Surrogate-model predictions for real and hypothetical materials (not first-principles results).

Lu$_2$OsNi$_3$ intermetallic [P6$_3$/mmc] / ML-r²SCAN+rVV10 / bulk modulus: 166 GPa
amorphous La$_{0.9}$Al$_{0.1}$O$_{1.5}$ on 3C-SiC / ML-r²SCAN with hybrid band edges (remark: a learned potential made the glass; this method failed a lab check) / electron barrier: 2.98 eV
Rb$_2$Li$_2$SiO$_4$ [P$\bar{1}$] / ML-DFT (r2SCAN) / mean lattice thermal conductivity with one isotope of each element at 300 K by the Boltzmann equation in r2SCAN: 1.37 W/(m K)
Sn4HfTe6 [Cc] / ML-hybrid DFT (HSE06) / predicted band gap: 0.81 eV
Sc$_3$Co/amorphous HfSiO$_4$ interface, interfacial oxygen 7 nm⁻² / ML-DFT (r2SCAN) (remark: a learned potential made the glass; this method failed a lab check) / effective work function: 3.68 eV
cesium rhodium germanide CsRh$_4$Ge$_3$ [P4/mmm] / ML-r²SCAN+rVV10 / shear modulus: 34.6 GPa
interface between ScCu$_2$Ga and CdS(10$\bar{1}$0) / ML-r²SCAN with HSE06 band edges (remark: this method failed a lab check) / electron barrier: -0.07 eV
Pb$_2$ScSbO$_6$ [R3] / ML-r²SCAN and HSE06 / static dielectric constant: 43.5